Estimates for ideal, clean interfaces

We ran ML-predicted r2SCAN+rVV10 on the Cr2O3 (01-12)/GdAlO3 (100) interface and found that its separation work is 1.8 J m-2.
When the FeSn (0001)/LaBr3 (10-10) interface is calculated with ML-predicted r2SCAN+rVV10 (remark: this method failed a lab check: work of separation), the separation work is 0.4 J m-2.
We ran ML-predicted r2SCAN+rVV10 on Fe(110) on Si3N4(0001) (α-silicon nitride structure) (remark: this method failed its lab check) and found that its ideal work of separation (W_sep) is 2.7 J m-2.
When the ScGe (001)/Nb3Sn (111) interface is calculated with ML-predicted r2SCAN+rVV10, the separation work is 2.8 J m-2.
We ran ML-predicted r2SCAN+rVV10 on Fm-3m GeTe(110) on F-43m ZnS(110) and found that its separation work is 0.3 J m-2.
When the ThN (100)/Li2ZrF6 (10-11) interface is calculated with ML-predicted r2SCAN+rVV10 (remark: this method failed a lab check: work of separation), the separation work is 0.9 J m-2.
We ran ML-predicted r2SCAN+rVV10 on the Be2C (111)/hexagonal GaN (10-10) interface and found that its separation work is 2.6 J m-2.
We ran ML-predicted r2SCAN+rVV10 on the HgF2 (100)/Cu3VSe4 (100) interface and found that its separation work is 0.8 J m-2.
When the Mo (100)/RuAs2 (101) interface is calculated with ML-predicted r2SCAN+rVV10 (remark: this method failed a lab check: work of separation), the separation work is 4.2 J m-2.
When Fm-3m NbN(100) on Pbcn Rh2S3(001) is calculated with ML-predicted r2SCAN+rVV10 (remark: this method failed a lab check: work of separation), the separation work is 1.7 J m-2.
When the KMgH3 (110)/K2Te (110) interface is calculated with ML-predicted r2SCAN+rVV10, the separation work is 0.5 J m-2.
When the fcc Co (111)/Ir (110) interface is calculated with ML-predicted r2SCAN+rVV10, the separation work is 4.6 J m-2.